A fitted model's guesses (not calculations):

Li$_{2}$TiN$_{2}$ (space group #51) by ML-HSE → optical permittivity ε$_{opt}$ 5.65
H$_{20}$C$_{27}$SN$_{3}$O$_{3}$F$_{5}$ (space group #11) by ML-r²SCAN+U+rVV10 and HSE06 → optical permittivity ε$_{opt}$ 2.90
AlGeSe$_{3}$ (space group #12) by ML-r²SCAN and r²SCAN+rVV10 → optical permittivity ε$_{opt}$ 7.04
ZnBe3O4 (space group Pmn21) by ML-r²SCAN → electronic contribution to the dielectric constant from r2SCAN 3.23
Pb$_{2}$RuO$_{4}$ (space group #135) by ML-r²SCAN → electronic contribution to the dielectric constant from r2SCAN 6.98
PF$_{5}$ (space group #87) by ML-HSE → optical permittivity ε$_{opt}$ 1.86
FeGa$_{2}$S$_{4}$ (space group #66) by ML-r²SCAN+rVV10 and HSE06 → optical permittivity ε$_{opt}$ 5.61
AlNbReO$_{6}$ (space group #65) by ML-r²SCAN → electronic contribution to the dielectric constant from r2SCAN 6.60